Machine-learning estimates, not calculations

Q: What does ML-r²SCAN+rVV10 give for TiO<sub>2</sub> (100) [P4<sub>2</sub>/mnm] deposited on hexagonal LiO (11-20)?
A: The work of separation is 1.28 J/m².

Task: estimate the ML-r²SCAN+rVV10 result for hexagonal TiB<sub>2</sub> (10-11) deposited on cubic PmPo (100).
Answer: work of separation 1.69 J/m²

Q: What does ML-r²SCAN+rVV10 give for B2 ErMg (110) deposited on cubic HfW<sub>2</sub> (100)?
A: The work of separation is 3.65 J/m².

Task: estimate the ML-r²SCAN+rVV10 result for Ir(001) on In2O3(11−20) (corundum structure) (remark: this method failed a lab check: a work of adhesion's change between two substrates).
Answer: work of separation 2.09 J/m²

Task: estimate the ML-r²SCAN+rVV10 result for cubic Cu<sub>3</sub>Au (100) deposited on post-perovskite CaPtO<sub>3</sub> (110) (remark: this method failed a lab check: work of separation).
Answer: work of separation 2.8 J/m²

Q: What does ML-r²SCAN+rVV10 give for Pmmn Cu3Ge(001) on Im-3m Na(100)?
A: The work of separation is 1.29 J/m².

Q: What does ML-r²SCAN+rVV10 give for tetragonal Mo<sub>3</sub>B<sub>2</sub> (110) deposited on tetragonal SrHBr (001) (remark: this method failed a lab check: work of separation)?
A: The work of separation is 0.63 J/m².

Q: What does ML-r²SCAN+rVV10 give for bcc Ta (100) deposited on B2 TbMg (111)?
A: The work of separation is 2.63 J/m².

Q: What does ML-r²SCAN+rVV10 give for tetragonal Pd<sub>4</sub>S (100) deposited on antifluorite K<sub>2</sub>S (110) (remark: this method failed a lab check: work of separation)?
A: The work of separation is 1.27 J/m².

Q: What does ML-r²SCAN+rVV10 give for R32 Ni3Se2(01-12) on Fm-3m Co2FeAl(100)?
A: The work of separation is 2.58 J/m².

Q: What does ML-r²SCAN+rVV10 give for Fm-3m Ag(111) on P4/mmm K2PdCl4(001) (remark: this method failed a lab check: work of separation)?
A: The work of separation is 0.29 J/m².

Task: estimate the ML-r²SCAN+rVV10 result for cubic Nb<sub>3</sub>Pt (110) deposited on tetragonal Ti<sub>5</sub>Te<sub>4</sub> (100).
Answer: work of separation 2.1 J/m²

Task: estimate the ML-r²SCAN+rVV10 result for orthorhombic BaAu<sub>2</sub>P<sub>4</sub> (001) deposited on TiO<sub>2</sub> (112) [I4<sub>1</sub>/amd].
Answer: work of separation 0.48 J/m²

Q: What does ML-r²SCAN+rVV10 give for tetragonal SrTiN<sub>2</sub> (001) deposited on orthorhombic As<sub>2</sub>O<sub>5</sub> (100)?
A: The work of separation is 2.14 J/m².

Task: estimate the ML-r²SCAN+rVV10 result for cubic Nb<sub>3</sub>Pt (110) deposited on hcp Tl (0001).
Answer: work of separation 2.23 J/m²

Task: estimate the ML-r²SCAN+rVV10 result for cubic VN (100) deposited on orthorhombic FeAl<sub>3</sub>Si<sub>2</sub> (001).
Answer: work of separation 2.5 J/m²

Task: estimate the ML-r²SCAN+rVV10 result for trigonal Zr<sub>5</sub>Te<sub>6</sub> (10-11) deposited on L12 ThRh<sub>3</sub> (110).
Answer: work of separation 2.96 J/m²

Q: What does ML-r²SCAN+rVV10 give for Fm-3m Cu(111) on Fm-3m SnTe(110) (remark: this method failed a lab check: work of separation)?
A: The work of separation is 1.41 J/m².

Task: estimate the ML-r²SCAN+rVV10 result for rhombohedral Ti<sub>2</sub>O<sub>3</sub> (11-20) deposited on hexagonal Ti (10-11).
Answer: work of separation 3.59 J/m²

Task: estimate the ML-r²SCAN+rVV10 result for cubic GaP (100) deposited on tetragonal Ba<sub>2</sub>PbO<sub>4</sub> (001).
Answer: work of separation 1.08 J/m²

Q: What does ML-r²SCAN+rVV10 give for Cmcm CaTi2O4(001) on P213 FeSi(100) (remark: this method failed a lab check: work of separation)?
A: The work of separation is 2.2 J/m².

Task: estimate the ML-r²SCAN+rVV10 result for orthorhombic TiGe<sub>2</sub> (010) deposited on trigonal GaPO<sub>4</sub> (0001) (remark: this method failed a lab check: work of separation).
Answer: work of separation 1.78 J/m²

Task: estimate the ML-r²SCAN+rVV10 result for cubic TiRu (110) deposited on orthorhombic InOF (101) (remark: this method failed a lab check: work of separation).
Answer: work of separation 2.84 J/m²

Q: What does ML-r²SCAN+rVV10 give for orthorhombic ZrGe<sub>2</sub> (010) deposited on tetragonal TiGa<sub>3</sub> (112)?
A: The work of separation is 3.03 J/m².

Q: What does ML-r²SCAN+rVV10 give for monoclinic AlNbO<sub>4</sub> (001) deposited on monoclinic ScTaO<sub>4</sub> (11-1)?
A: The work of separation is 1.35 J/m².

Task: estimate the ML-r²SCAN+rVV10 result for tetragonal AuI (001) deposited on tetragonal CdZnTe<sub>2</sub> (001) [zincblende (100)].
Answer: work of separation 0.26 J/m²

Task: estimate the ML-r²SCAN+rVV10 result for cubic Ge (111) deposited on tetragonal TlInSe<sub>2</sub> (100).
Answer: work of separation 0.95 J/m²

Q: What does ML-r²SCAN+rVV10 give for cubic Ta<sub>3</sub>Al<sub>2</sub>C (110) deposited on rock-salt KI (110) (remark: this method failed a lab check: work of separation)?
A: The work of separation is 0.75 J/m².

Task: estimate the ML-r²SCAN+rVV10 result for Ti(0001) on TaN(10−10) (tungsten carbide structure) (remark: this method has passed no lab check, and failed one on pairs that react).
Answer: work of separation 4.51 J/m²

Task: estimate the ML-r²SCAN+rVV10 result for delafossite PtCoO<sub>2</sub> (0001) deposited on orthorhombic SrCaGe (001) (remark: this method failed a lab check: work of separation).
Answer: work of separation 3.67 J/m²

Task: estimate the ML-r²SCAN+rVV10 result for tetragonal FePt (100) deposited on tetragonal FePd (001).
Answer: work of separation 5.48 J/m²

Task: estimate the ML-r²SCAN+rVV10 result for orthorhombic W<sub>2</sub>C (010) deposited on tetragonal W<sub>5</sub>Si<sub>3</sub> (101).
Answer: work of separation 5.49 J/m²